Estimated by a model fitted to DFT

{"formula": "zinc-blende ZnS", "case": "carbon atom occupying a sulfur lattice site adjacent to a copper atom occupying a zinc lattice site", "xc": "ML-estimated HSE06 hybrid DFT", "remark": "shallow levels aren't counted", "(2−/3−) level relative to the valence band maximum [eV]": 2.56}
{"formula": "zinc-blende CdTe", "sg": "F-43m, no. 216", "case": "chlorine atom occupying a tellurium lattice site adjacent to a silicon atom occupying a tellurium lattice site", "xc": "ML-estimated HSE06 hybrid DFT", "remark": "shallow levels aren't counted", "(+/−) level relative to the valence band maximum [eV]": 0.52}
{"formula": "zinc-blende InP", "case": "beryllium at an interstitial site adjacent to the phosphorus self-interstitial", "xc": "surrogate HSE06 hybrid DFT", "remark": "shallow levels aren't counted", "(3+/2+) level relative to the valence band maximum [eV]": 0.05}
{"formula": "wurtzite ZnO", "sg": "P6₃mc, no. 186", "case": "carbon at an interstitial site adjacent to fluorine at an interstitial site", "xc": "ML-estimated HSE06 hybrid DFT", "remark": "shallow levels aren't counted", "acceptor ionization energy (0/−) [eV]": 2.41}
{"formula": "β-Ga2O3", "sg": "C2/m", "case": "P on O's site next to interstitial Ni", "xc": "surrogate HSE06 hybrid DFT", "remark": "shallow levels aren't counted", "(5+/3+) level relative to the valence band maximum [eV]": 1.27}
{"formula": "α-quartz SiO₂", "case": "missing oxygen atom adjacent to nitrogen at an interstitial site", "xc": "surrogate HSE06 hybrid DFT", "remark": "shallow levels aren't counted", "(2+/+) level relative to the valence band maximum [eV]": 0.45}
{"formula": "4H-SiC", "sg": "P6₃mc, no. 186", "case": "iron at an interstitial site adjacent to the silicon self-interstitial", "xc": "surrogate HSE06 hybrid DFT", "remark": "shallow levels aren't counted", "acceptor ionization energy (0/−) [eV]": 2.75}
{"formula": "hexagonal La₂O₃", "sg": "P-3m1, no. 164", "case": "fluorine atom occupying an oxygen lattice site adjacent to a titanium atom occupying a lanthanum lattice site", "xc": "ML-predicted HSE06 hybrid DFT", "remark": "shallow levels aren't counted", "(2+/+) level relative to the valence band maximum [eV]": 3.78}
{"formula": "rutile TiO₂", "case": "chlorine at an interstitial site adjacent to lithium at an interstitial site", "xc": "estimated HSE06 hybrid DFT", "remark": "shallow levels aren't counted", "(2+/+) level relative to the valence band maximum [eV]": 2.09}
{"formula": "HfZrO₄", "sg": "Pc, no. 7", "case": "lanthanum atom occupying a hafnium lattice site adjacent to a missing hafnium atom, alloy with ordered site occupancy", "xc": "estimated HSE06 hybrid DFT", "remark": "shallow levels aren't counted", "(+/0) level relative to the valence band maximum [eV]": 0.79}
{"formula": "2H-WSe₂", "case": "germanium atom occupying a tungsten lattice site adjacent to a phosphorus atom occupying a selenium lattice site", "xc": "estimated HSE06 hybrid DFT", "remark": "shallow levels aren't counted", "acceptor ionization energy (0/−) [eV]": 0.22}
{"formula": "monoclinic HfO2", "sg": "P21/c", "case": "Li on Hf's site next to Sr on Hf's site", "xc": "ML-estimated HSE06 hybrid DFT", "remark": "shallow levels aren't counted", "acceptor ionization energy (0/−) [eV]": 0.99}
{"formula": "MgO", "sg": "Fm-3m", "case": "C on O's site next to Sn on Mg's site", "xc": "estimated HSE06 hybrid DFT", "remark": "shallow levels aren't counted", "(0/2−) level relative to the valence band maximum [eV]": 5.79}
{"formula": "diamond-cubic Ge", "sg": "Fd-3m", "case": "N on Ge's site next to Pd on Ge's site", "xc": "surrogate HSE06 hybrid DFT", "remark": "shallow levels aren't counted", "(+/0) level relative to the valence band maximum [eV]": 0.13}
{"formula": "cubic diamond (C)", "case": "arsenic at a substitutional site adjacent to gold at a substitutional site", "xc": "ML-predicted HSE06 hybrid DFT", "remark": "shallow levels aren't counted", "acceptor ionization energy (0/−) [eV]": 3.06}
{"formula": "diamond cubic Si", "sg": "Fd-3m, no. 227", "case": "silver at a substitutional site adjacent to a lattice vacancy", "xc": "ML-HSE06 hybrid DFT", "remark": "shallow levels aren't counted", "(+/0) level relative to the valence band maximum [eV]": 0.14}
{"formula": "InGaZnO₄", "sg": "P2/m, no. 10", "case": "rhenium atom occupying a zinc lattice site adjacent to a scandium atom occupying an indium lattice site, alloy with ordered site occupancy", "xc": "surrogate HSE06 hybrid DFT", "remark": "shallow levels aren't counted", "(4+/3+) level relative to the valence band maximum [eV]": 0.93}
{"formula": "zinc-blende AlAs", "case": "iron atom occupying an aluminum lattice site adjacent to an iron atom occupying an aluminum lattice site", "xc": "estimated HSE06 hybrid DFT", "remark": "shallow levels aren't counted", "acceptor ionization energy (0/−) [eV]": 1.07}
{"formula": "β-Si₃N₄", "case": "carbon atom occupying a silicon lattice site adjacent to a carbon atom occupying a silicon lattice site", "xc": "estimated HSE06 hybrid DFT", "remark": "shallow levels aren't counted", "(+/0) level relative to the valence band maximum [eV]": 1.32}
{"formula": "zircon-type ZrSiO₄", "case": "tantalum atom occupying a zirconium lattice site adjacent to a tungsten atom occupying a zirconium lattice site", "xc": "ML-predicted HSE06 hybrid DFT", "remark": "shallow levels aren't counted", "acceptor ionization energy (0/−) [eV]": 5.41}
{"formula": "zinc-blende GaAs", "sg": "F-43m", "case": "La on Ga's site next to W on Ga's site", "xc": "estimated HSE06 hybrid DFT", "remark": "shallow levels aren't counted", "(3+/2+) level relative to the valence band maximum [eV]": 0.18}
{"formula": "wurtzite BeO", "sg": "P6₃mc, no. 186", "case": "magnesium atom occupying a beryllium lattice site adjacent to a sulfur atom occupying an oxygen lattice site", "xc": "surrogate HSE06 hybrid DFT", "remark": "shallow levels aren't counted", "(3+/2+) level relative to the valence band maximum [eV]": 0.08}
{"formula": "rutile GeO2", "sg": "P42/mnm", "case": "W on Ge's site next to a vacancy of O", "xc": "surrogate HSE06 hybrid DFT", "remark": "shallow levels aren't counted", "(4+/2+) level relative to the valence band maximum [eV]": 1.36}
{"formula": "h-BN", "sg": "P6₃/mmc, no. 194", "case": "nitrogen antisite on the boron site adjacent to a missing boron atom", "xc": "surrogate HSE06 hybrid DFT", "remark": "shallow levels aren't counted", "(−/2−) level relative to the valence band maximum [eV]": 4.16}